Estimated by a model fitted to DFT

## 4H-SiC, Ba at the C position next to As at the Si position
ML-predicted HSE06 results
E_bind for (As_Si–Ba_C)²⁺ formed from As_Si⁺ + Ba_C⁺ (positive = bound): 0.47 eV